Learned estimates of DFT results for materials that may not exist (not simulated directly)

Compound & Symmetry & Case & Method & Remark & Result \\
\hline
SrInGe₄N₇ & P4₃32 & - & ML-DFT-HSE06 & - & predicted E_gap 3.13 eV \\
intermetallic CrSn₂ (101̄1) & P6₄22 & - & an ML model of the study of adsorption in HSE06+D4 (starting from r2SCAN's structures) & - & energy of adsorption of hydrogen from D4-corrected HSE06 -0.08 eV \\
Ca2MnTe3 & Cmcm & - & ML-r2SCAN+rVV10 & - & modulus of rigidity 15.1 GPa \\
KTm₂Cr₃Se₅ (potassium thulium chromium selenide) & Cmcm & neutral V_Tm, Tm-rich conditions & ML-DFT-r2SCAN & - & E_f 2.80 eV \\
ZrIr₂ on top of α-Ga₂O₃ (0001) & - & - & ML-DFT-r2SCAN & - & energy per unit interface area -0.42 J m-2 \\
RbAgThTe3 & P-1 & - & ML-r2SCAN+rVV10 & - & conduction-band effective mass 0.99 m_e \\
YSc3Se6 & P21/m & Cl on Se's site & ML-DFT-HSE06 & further charges may be stable & (+/0) thermodynamic transition level above the valence band edge 1.10 eV \\
intermetallic Y₇IrPd₄₀Sn₈ & I4/mmm & - & ML-DFT-r2SCAN & - & free-carrier plasma frequency 2.82 eV \\
ScNbCo₂SiNi₂Ge & P4mm & - & ML-DFT-r2SCAN & - & average linear thermal expansivity at T = 300 K 9.9 ppm/K \\
intermetallic YGa & P4 & - & ML-DFT-r2SCAN & without LO-TO splitting & highest optical phonon frequency at Γ 201 1/cm \\
Sc₅Pb₃ on top of Ge (111) & - & - & ML-DFT-r2SCAN & - & energy per unit interface area -0.58 J m-2 \\
Ga₃FeCo₂₀NiB₃ & Fm3̄m & - & ML-r2SCAN, quasi-harmonic to first order & - & r²SCAN orientation-averaged coefficient of linear thermal expansion at 300 K 12.8 ppm/K \\
amorphous Zn₀.₆₇Si₀.₂₅Ga₀.₀₈Ox & - & - & ML-r2SCAN+rVV10 & a learned potential made the glass & modulus of elasticity in tension 85 GPa \\
ordered ZnTe₀.₇₅S₀.₂₅ (110) & Pmn2₁ & from the bulk band edges & ML-DFT-HSE06 & - & E_vac − E_VBM 5.76 eV \\
intermetallic Ba₂Sn (011) & Pnma & - & ML-DFT-r2SCAN & - & surface energy 0.49 J m-2 \\
amorphous La–Ge–Si (52 at.% La, 30 at.% Ge and 18 at.% Si) & - & - & ML-r2SCAN+rVV10 & a learned potential made the glass & modulus of elasticity in tension 52.9 GPa \\
BaTe₃ (100) (P4̄2₁m)/La₂TiO₅ (001) (Pnma) heterojunction & - & - & ML-r2SCAN+rVV10 with HSE06 band edges & - & VBO (BaTe₃ relative to La₂TiO₅) 1.76 eV \\
intermetallic MnRh₂ & Cmcm & - & ML-DFT-r2SCAN & - & predicted E_gap 0.00 eV \\
RaTe₂ (radium telluride) & I4/mcm & radium vacancy diffusion, ion charge: 2, path: the easiest & ML-HSE06 on a learned potential's paths & - & activation barrier for hopping 0.82 eV \\
SrISbF₆ & P3̄1c & - & ML-r2SCAN+U & - & effective hole mass 11.8 m_e \\
TlScIn₂Cl₆ (thallium scandium indium chloride) & R3̄ & - & ML-r2SCAN+rVV10 & - & compression modulus 20.9 GPa \\
rocksalt magnesium polonide & - & - & ML-DFT-r2SCAN & - & compression modulus 42.9 GPa \\
amorphous Al₀.₆₄Sn₀.₂₉Ti₀.₀₇Ox & - & - & ML-r2SCAN+rVV10 & a learned potential made the glass & energy of formation from the elements -2.72 eV/atom \\
Mn9SiTcPW4 & R3m & neutral Si vacancy, Si-rich & ML-DFT-r2SCAN & - & E_f 2.62 eV \\